{"compound": "Al3BSN3O4F19", "space_group": "Pmmn", "method": "ML-r2SCAN+rVV10", "bulk modulus B [GPa]": 29.6}